Estimates, from a fitted model

For each compound: ML-estimated Vickers hardness [GPa]; ML-estimated heat of formation [eV atom⁻¹]; ML-estimated Debye temperature [kelvins]; ML-estimated polycrystalline bulk modulus [GPa]; ML-estimated thermal conductivity [W/mK]
Ho2Zr2O7 (holmium zirconium oxide) = 12.6 -3.8 516 169 1.92
GdSn0.7Ge1.3 (gadolinium tin germanide) = 2.52 -0.70 249 70 14.0
VCrSi [Pnma] = 9.6 -0.43 605 177 8.3
Mn0.82Co0.18B (manganese cobalt boride) = 16.8 -0.42 760 220 21.1
TaSiPd = 8.4 -0.63 342 211 9.7
Gd-Lu compound Gd0.97Lu0.03 = 0.64 -0.08 178 38.3 7.0
HfRh2I2O10 = 6.3 -1.2 329 92 2.94
SiPt3 = 4.59 -0.59 253 242 5.4
NiCoCrMnTe = 3.82 -0.22 263 96 5.1
Cr3Sb = 6.7 -0.05 369 115 5.8
Cs2MoO1.06Cl4.94 = 1.03 -1.8 131 11.7 0.57
HfNb2C3 (hafnium niobium carbide) = 24.4 -0.9 683 279 32.3
Cs2Cu2Se5Yb2 = 1.75 -1.4 169 33.5 0.85
orthorhombic WGe3 (tungsten germanide) [Pmmn] = 7.6 0.00 405 155 13.1
EuCoO3 (europium cobalt oxide) = 10.4 -2.4 441 177 5.9
Mn1.86Co0.8B2Rh5 = 6.8 -0.39 348 217 11.4